- Pt<sub>3</sub>W in P2/m, Pt–W exchange defect, charge: 0: ML-r²SCAN swap energy ΔE<sub>swap</sub> for two nearby atoms 0.91 eV
- Dy2AlVO6 in P21/c: ML-r2SCAN+U effective mass of electrons 9.4 m0
- ScF<sub>3</sub>(110) [Pm-3m] deposited on KPrS<sub>2</sub>(10-14) [R-3m]: ML-r2SCAN+rVV10 (remark: this method failed a lab check) interfacial work of separation 0.74 J m⁻²
- CaLaAlSiO6 in F-43m: ML-r²SCAN static dielectric constant κ 22.4
- amorphous SiO2/HfO2 with an oxide layer of 75% Sr and 25% La: ML-r²SCAN (remark: a learned potential made the glass; this method failed a lab check; the HfO2 is largely crystalline) threshold-voltage change (ΔV<sub>TH</sub>) -1.059 V
- a-SiMgTiO<sub>x</sub> (Si:Mg:Ti = 72:16:12): an ML model of a learned potential density (d) 2.38 g/cm^3
- Mo<sub>2</sub>Ta<sub>8</sub>SrO<sub>6</sub> in Fdd2: ML-r²SCAN shear modulus μ 105 GPa
- Fr<sub>2</sub>Sc<sub>2</sub>O<sub>7</sub>B<sub>2</sub> in P-31c: ML-HSE enthalpy of formation -2.80 eV atom⁻¹
- Te<sub>12</sub>Ir<sub>4</sub>Pt<sub>3</sub> in Fmm2, (101) surface plane: ML-RPBE nitrogen adsorption energy calculated with the RPBE functional 1.43 eV
- Cr<sub>4</sub>CaSrO<sub>8</sub> in P-1, at T = 300 K: ML-r2SCAN+U κ<sub>L</sub> (isotopically pure) 8.3 W m⁻¹ K⁻¹
- Ge2O3(SeO4) in Pmn21: ML-r2SCAN and r2SCAN+rVV10 static dielectric constant κ 5.59
- Ga<sub>3</sub>Au<sub>3</sub>Sr in Pmmn: ML-r²SCAN (remark: without LO-TO splitting) highest Γ-point phonon frequency 200 cm⁻¹
- Hg<sub>10</sub>GdLiSe<sub>4</sub>S<sub>8</sub> in Pc: ML-r²SCAN high-frequency dielectric constant ε<sub>∞</sub> (r2SCAN) 8.8
- Pt3Sn on 4H-SiC(000-1): ML-r2SCAN with HSE06 band edges (remark: this method failed a lab check) Φ<sub>Bn</sub> 0.96 eV
- Ti4N3 in Pmmm: ML-GGA-PBEsol intrinsic resistivity at 300 K 34.4 μΩ·cm
- CdZn<sub>8</sub>Ba<sub>2</sub>AsP<sub>17</sub> in P-1: ML-r2SCAN+rVV10 (remark: without LO-TO splitting) highest Γ-point phonon frequency 455 cm⁻¹